Estimated by a model fitted to DFT

crystal; space group; system; functional; remark; result
o-HfO2; Pca21; B_Hf-N_O pair; estimated HSE06; -; binding energy (positive if they attract) (B_Hf(0) + N_O(+3) → B_Hf–N_O(+3)) 3.86 eV
m-ZrO2; -; C-on-Zr substitution and one Hf atom in place of a host Zr atom on neighbouring sites; ML-HSE06; shallow levels aren't counted; -2/-4 ionization level above the VBM 4.77 eV